crystal	space group	method	remark	result
NpAg2CaBr8	P2/m	ML-r2SCAN+rVV10	-	predicted band gap 0.57 eV
KNiIO6 (potassium nickel(IV) periodate)	P312	ML-DFT (r2SCAN)	-	shear modulus μ 33.4 GPa
Ba0.5Pb0.5ZrO3/SrZrO3 on Sr0.5Pb0.5Zr0.5Sn0.5O3(001)	-	an ML model of a dielectric-dependent hybrid + SOC	this method failed a lab check	E_c(second layer) - E_c(first layer) 0.66 eV
BiK3O3	C2/m	ML-GW (G₀W₀@r2SCAN)	-	predicted band gap 4.84 eV